# Neural-network predictions

Calculations on Pm-3m NbO(100) on R-3m RbHoS2(10-14) with ML-r2SCAN+rVV10 (remark: this method failed a lab check) yield an interfacial work of separation of 1.25 J/m^2.
With ML-HSE06 with spin–orbit coupling, we obtain for the interface of In₀.₅Al₀.₃₁₂₅Ga₀.₁₈₇₅As with InAlSb (In fraction 0.125) (substrate: GaSb(001)) (remark: this method failed a lab check) a valence-band edge of the first layer above that of the second layer of -0.31 eV.
With ML-r2SCAN, we obtain for the (110) surface plane of CaMg₃Y₂ in No. 123 a WF of 3.42 eV.
Calculations on aluminum containing dissolved gallium at 550 kelvin with ML-r2SCAN yield a Gibbs free energy of grain boundary segregation of -0.23 eV.
Calculations on BaCs₂I₄ in No. 122 with ML-optB86b-vdW yield a formation energy of -1.72 eV atom⁻¹.
With ML-HSE06, we obtain for HgRb₂Se₂ in No. 12 an estimated band gap E_g of 2.72 eV.
Calculations on the (101) surface plane of Na₂Te₂Zn in No. 72 (from the bulk band edges) with ML-r2SCAN yield an ionisation energy of 4.82 eV.
With ML-r2SCAN+U+rVV10, we obtain for AcFe₂O₈Pa in No. 119 a formation energy of -2.53 eV atom⁻¹.
With ML-r2SCAN+rVV10 with HSE06 band edges, we obtain for cubic RbF (100) with a hexagonal TaSi₂ (101̄0) overlayer (remark: this method failed a lab check) a φ_Bn of 0.95 eV.
Calculations on RbInAs4 in C2 (temperature: 300) with ML-r2SCAN+rVV10 yield a κ_L (avg., isotopically pure, 300 K, r2SCAN-BTE) of 1.42 W m-1 K-1.
Calculations on cubic Ir (111) grown on B2 TbMg (110) with ML-r2SCAN+rVV10 (remark: this method failed a lab check) yield an interfacial work of separation of 4.50 J/m^2.
Calculations on C₃Ge₃N₄O₆Sm₂ in No. 2 with ML-r2SCAN yield a κ_L (avg., isotopically pure, 300 K, r2SCAN-BTE) of 1.82 W m-1 K-1.